Formula, Space group, Functional, Result
AgPd₉Sb₂, "P4/mmm, tetragonal", ML-DFT (r2SCAN), stiffness coefficient c12 139 GPa
Mg2Cu3Pt2, C2/m, ML-DFT (r2SCAN), 700–1350 nm absorption cross section per volume of a sphere in water in the small-particle limit 4.2 μm²/μm³
Na₂CuO₂, "Immm, orthorhombic", ML-DFT (r2SCAN), m*_DOS (electrons) 8 m₀
CaCrO(NbO4), C2/c, ML-r²SCAN+U, universal anisotropy index A^U 3